Approximate values: calculated results with some random noise added.

Approximate r²SCAN predicts the change in the band offsets of GaAs relative to Ge for selenium occupying the germanium site at the interface of GaAs grown on (110)-oriented germanium (1.46×10¹⁴ atoms/cm²) to be 0.40 eV.
Property: minimum computed energy of the pair at 4.71 Å relative to the pair at its shortest separation (total charge 0); system: a substitutional Ga dopant paired with a substitutional Sb dopant (Ga_{Ge}–Sb_{Ge}) in germanium-I; approximate r²SCAN value: about 0.0 eV.
The approximate r²SCAN data give the Qd for vacancy-mediated Sn diffusion on the Ta sublattice in bcc elemental tantalum as about 3.5 eV.
Approximate PBE0 | Si on the La site paired with Y on the La site (Si_{La}–Y_{La}) in A-type lanthanum sesquioxide (remark: Si_La–Y_La(-1) has rearranged away from the named sites; the host may rearrange around Si_La–Y_La(-1)) | ε(1+/1-) − Ev | 5.10 eV
The approximate HSE result for the segregation energy E_seg from the Al₀.₂₅Ga₀.₇₅As interior of S substituting for As at the Al₀.₂₅Ga₀.₇₅As/GaAs(001) heterointerface (1.56×10¹⁴ atoms/cm²) is -0.02 eV.
The binding energy Eb for neutral pair from neutral constituents (positive = bound) that approximate HSE assigns to F on O's site next to a vacancy of O in HfZrO4 (Pc, an ordered alloy) is about 0.57 eV.
Modelling Si on the Hf site paired with a Zr vacancy (Si_{Hf}–V_{Zr}) in monoclinic hafnium zirconate (Pc, #7, ordered alloy) (remark: Si_Hf–v_Zr(-4) may not be converged; Si_Hf–v_Zr can rearrange into a lower defect) with approximate HSE, one finds that the metastable Ec − ε(3-/4-) is 4.48 eV.
If you need the segregation energy E_seg from the GaN interior for the B-on-Ga or B-on-In substitutional defect at the interface of In₀.₂₅Ga₀.₇₅N on (0001) GaN (2.85×10¹⁴ atoms/cm²), approximate r²SCAN gives -0.6 eV.
For the migration barrier along [1 0 0] of Brᵢ migration in polar orthorhombic hafnium(IV) oxide (singly positive), approximate HSE yields about 1.11 eV.
